Estimated by a model fitted to DFT

With ML-r2SCAN+rVV10, we obtain for SiO2(10-10) [P3_221] deposited on MgPSe3(0001) [R-3] a work of separation W_sep of 0.8 J m⁻².

With ML-r2SCAN+rVV10, we obtain for KDyS2(0001) [R-3m] deposited on Sr2NBr(0001) [R-3m] a work of separation W_sep of 0.29 J m⁻².

Calculations on W(110) on top of WO3(010) (monoclinic tungsten trioxide structure) with ML-r2SCAN+rVV10 (remark: this method failed a lab check: a work of adhesion's change between two substrates) yield a work of separation W_sep of 1.86 J m⁻².

Calculations on Fm-3m AgCl(100) on Pnma CaTiO3(010) with ML-r2SCAN+rVV10 yield a work of separation W_sep of 1.05 J m⁻².

Calculations on Mg(10-11) [P6_3/mmc] deposited on Cu6Sn5(100) [C2/c] with ML-r2SCAN+rVV10 yield a work of separation W_sep of 1.67 J m⁻².

With ML-r2SCAN+rVV10, we obtain for YGe3(010) [Cmcm] deposited on Zr3Al3C5(0001) [P6_3/mmc] a work of separation W_sep of 2.53 J m⁻².

With ML-r2SCAN+rVV10, we obtain for TiSi2(010) [Cmcm] deposited on Cr2AlC(0001) [P6_3/mmc] a work of separation W_sep of 5.15 J m⁻².

With ML-r2SCAN+rVV10, we obtain for Ru2Si(001) [Pnma] deposited on CaSO4(010) [Cmcm] (remark: this method failed a lab check: work of separation) a work of separation W_sep of 0.35 J m⁻².